# ML estimates for possibly hypothetical materials

Task: estimate the ML-r²SCAN+U result for Mn2SrO6 [C2221, no. 20] (remark: without LO-TO splitting).
Answer: highest zone-center phonon 831 cm⁻¹

Task: estimate the ML-DFT-r2SCAN result for Y3Cu4B6IrW2 [Pnma].
Answer: phonon-limited resistivity at 300 K 71 μΩ cm

Task: estimate the ML-r²SCAN+rVV10 result for Cs2LaCeS4 [P2/m].
Answer: electron effective mass 0.9 electron masses

Q: What does ML-r²SCAN with HSE06's shift give for glassy Si23.8Al15.6Y1.6O29.4N29.4 (remark: a learned potential made the glass; this method failed a lab check)?
A: The predicted Tauc gap is 5.0 eV.